Estimates, from a fitted model

Columns: ML-estimated band gap [eV]; ML-estimated Vickers hardness [GPa]; ML-estimated formation enthalpy [eV per atom]; ML-estimated Young's modulus [gigapascals]; ML-estimated point of fusion [kelvins]
Ba₀.₉Sn₀.₁Nb₂O₆ (#14): 3.41, 6.1, -3.02, 149, 1800
La1.73Ti0.27O2.28N0.66: 2.50, 7.8, -3.20, 160, 2100
KBiTa1.5O0.5S6: 1.49, 1.91, -1.01, 42.5, 1100
Cs₃Sb₁.₆₅Bi₀.₃₅Cl₉: 2.84, 0.68, -1.59, 18.7, 890
LaZnSr₂As₃: 0.68, 3.18, -1.22, 77, 1700
Ga₀.₀₆Al₁.₉₄S₃ (#169): 3.97, 4.26, -1.39, 80, 1400
Li2MgSi0.02Sn2.98S8: 2.12, 2.64, -0.91, 64, 1100
Na₂Sc₂Fe₂S₇: 1.29, 2.08, -1.41, 55, 1200
Bi₃O₁₃Rh₃Te₂Y₄: 1.18, 5.5, -2.15, 117, 1600
AgGa₀.₄₃Al₀.₅₇Te₂: 1.74, 2.05, -0.38, 47.2, 1100
ErSmO3 (Pnma): 5.44, 7.3, -3.86, 190, 2500
Be₀.₅Zn₀.₅O: 5.19, 8.7, -2.45, 212, 2000
Be₀.₀₆Zn₀.₉₄I₂: 4.29, 0.74, -0.73, 20.9, 710
Rb2TiAg2Se4: 1.90, 1.71, -0.99, 31.7, 1100
Na₀.₅₉Li₀.₄₁SmTe₂: 1.78, 1.42, -1.49, 43.9, 1500
Sn₀.₉₇Ge₀.₀₃S₂: 2.21, 2.31, -0.51, 51, 1000